Machine-learning estimates, not calculations

Task: estimate the ML-r2SCAN+rVV10 result for Nb3Sn(100) on a SrPd2(100) substrate.
Answer: ideal work of separation (W_sep) 3.34 J/m²

Q: What does ML-r2SCAN+rVV10 give for Ti8C5(01-15) on a FePd(001) substrate?
A: The ideal work of separation (W_sep) is 4.53 J/m².